| Crystal | Functional | Remark | Valence band discontinuity ΔEv (positive if higher in the first layer) [eV] |
|---|---|---|---|
| LaScO3–Na0.5K0.5NbO3 heterointerface on LaYO3(001) | an ML model of a dielectric-dependent hybrid + SOC | this method failed a lab check | -0.37 |
| β-Ga1.75Al0.25O3–β-Al0.75In0.5Ga0.75O3 heterointerface on β-Al0.5In0.25Ga1.25O3(010) | an ML model of a dielectric-dependent hybrid + SOC | this method failed a lab check | 0.00 |
| Ba0.5Pb0.5ZrO3/KTa0.25Nb0.75O3 on LaInO3(001) | an ML model of a dielectric-dependent hybrid + SOC | this method failed a lab check | 0.38 |
| KNb0.5Ta0.5O3–Pb0.5Ca0.5ZrO3 heterointerface on KTaO3(001) | an ML model of a dielectric-dependent hybrid + SOC | this method failed a lab check | -1.06 |
| Pb0.5Ca0.5HfO3–PbHfO3 heterointerface on KTaO3(001) | an ML model of a dielectric-dependent hybrid + SOC | this method failed a lab check | 0.36 |
| KTaO3–LaLu0.5Al0.5O3 heterointerface on PbZr0.25Ti0.75O3(001) | an ML model of a dielectric-dependent hybrid + SOC | this method failed a lab check | -0.33 |
| Sr0.5Pb0.5Zr0.25Ti0.75O3/NaTaO3 on Sr0.5Pb0.5Zr0.25Ti0.75O3(001) | an ML model of a dielectric-dependent hybrid + SOC | this method failed a lab check | 1.11 |
| NaNbO3–CaSnO3 heterointerface on SrTiO3(001) | an ML model of a dielectric-dependent hybrid + SOC | this method failed a lab check | 0.64 |
| KTaO3–SrSnO3 heterointerface on KNbO3(001) | an ML model of a dielectric-dependent hybrid + SOC | this method failed a lab check | 0.46 |
| PbTi0.75Zr0.25O3–Sr0.5Ba0.5HfO3 heterointerface on GdScO3(001) | an ML model of a dielectric-dependent hybrid + SOC | this method failed a lab check | 1.37 |
| PbTi0.75Sn0.25O3–BaGe0.5Sn0.5O3 heterointerface on LaScO3(001) | an ML model of a dielectric-dependent hybrid + SOC | this method failed a lab check | 0.95 |
| Ca0.5Sr0.5SnO3–SrZrO3 heterointerface on SrZr0.5Hf0.5O3(001) | an ML model of a dielectric-dependent hybrid + SOC | this method failed a lab check | -0.12 |
| Sr0.5Ca0.5SnO3/NaTaO3 on Ba0.5Pb0.5Hf0.25Sn0.75O3(001) | an ML model of a dielectric-dependent hybrid + SOC | this method failed a lab check | -0.59 |
| β-Ga1.5Al0.5O3–β-Al0.5In0.25Ga1.25O3 heterointerface on β-Lu0.25In0.25Ga1.5O3(−201) | an ML model of a dielectric-dependent hybrid + SOC | this method failed a lab check | -0.10 |
| K0.5Na0.5Ta0.25Nb0.75O3–CaTi0.25Zr0.75O3 heterointerface on KNbO3(001) | an ML model of a dielectric-dependent hybrid + SOC | this method failed a lab check | 0.37 |
| SrTi0.25Hf0.75O3–KNbO3 heterointerface on SrTiO3(001) | an ML model of a dielectric-dependent hybrid + SOC | this method failed a lab check | -0.19 |
| Bi0.5La0.5ScO3–BaGeO3 heterointerface on NaTaO3(001) | an ML model of a dielectric-dependent hybrid + SOC | this method failed a lab check | 1.00 |
| β-Al1.5In0.5O3/β-Al0.5Ga1.5O3 on β-Al0.5Ga1.5O3(001) | an ML model of a dielectric-dependent hybrid + SOC | this method failed a lab check | -0.21 |
| KTaO3–AgTaO3 heterointerface on Ba0.5Pb0.5Hf0.5Ti0.5O3(001) | an ML model of a dielectric-dependent hybrid + SOC | this method failed a lab check | -0.48 |
| β-Al0.75In0.5Ga0.75O3–β-Ga0.75Al1.25O3 heterointerface on β-AlGaO3(−201) | an ML model of a dielectric-dependent hybrid + SOC | this method failed a lab check | 0.69 |
| β-Ga2O3–β-In0.5Al1.5O3 heterointerface on β-Al0.25Ga1.75O3(−201) | an ML model of a dielectric-dependent hybrid + SOC | this method failed a lab check | 0.03 |
| BaGe0.25Hf0.75O3–SrHf0.25Zr0.75O3 heterointerface on SrTiO3(001) | an ML model of a dielectric-dependent hybrid + SOC | this method failed a lab check | 0.14 |
| NaNbO3/Sr0.5Pb0.5ZrO3 on NdScO3(001) | an ML model of a dielectric-dependent hybrid + SOC | this method failed a lab check | -0.81 |
| Ca0.5Sr0.5ZrO3–LaY0.5Al0.5O3 heterointerface on LaScO3(001) | an ML model of a dielectric-dependent hybrid + SOC | this method failed a lab check | -0.53 |